ML-r2SCAN+rVV10 gives amorphous Ga$_{23}$Si$_{40}$Te$_{37}$ (remark: a learned potential made the glass) an E of 47.6 GPa.